Surrogate-model predictions for possibly hypothetical materials (not calculations):

Q: What does ML-r2SCAN+rVV10 shifted to the HSE06 gap give for Rb2UO2Cl4 (C2/m)?
A: The n_∞ is 1.7.

Task: estimate the ML-r2SCAN shifted to the HSE06 gap result for K3Sc2NpS6 (Imm2).
Answer: n_∞ 2.3